The following values are all machine-learning estimates of the named functional's results, rather than calculations or measurements. Some random noise has been added.

Within ML-predicted r2SCAN, the energy of segregation (dopant at the optimal interface site minus dopant in the semiconductor) for B substituting for Si located at the Si(111)/Pd boundary (remark: an idealized interface) comes to -0.4 eV.
The segregation energy (minimum dopant energy over interface sites minus its energy within the semiconductor) obtained with ML-predicted r2SCAN for the HfGa3/Si(110) interface with the Cl_i defect (remark: an idealized interface) is -3.7 eV.
The dopant segregation energy (best interface site relative to the semiconductor interior, negative if the interface is preferred) for the Co_i defect placed at the Fe3Si-on-Si(111) interface (remark: an idealized interface), according to ML-predicted r2SCAN, is -3.27 eV.
Within ML-predicted r2SCAN, the solute segregation energy (energy with the dopant at its preferred interface site less that with it in the semiconductor) for substitutional In at the SiGe(001) face beneath a layer of NiSi2 (remark: an idealized interface) comes to -0.2 eV.
The interfacial dopant segregation energy for the C-on-Si substitution at the buried interface of amorphous Al2O3-covered Si3Ge(001) (remark: an idealized interface; a learned potential made the glass), according to ML-predicted r2SCAN, is -1.23 eV.
Turning to the In-on-Si substitution at the buried interface of NbC-covered SiGe(110) (remark: an idealized interface), the ML-predicted r2SCAN minimum segregation energy (interface minus semiconductor interior, at the most favourable site) amounts to -1.39 eV.
Within the ML-predicted r2SCAN approximation, the segregation energy (best interface site versus semiconductor bulk, negative values favour pile-up) for interstitial Mn at the interface of GdSi on SiGe(110) (remark: an idealized interface) takes the value -4.00 eV.
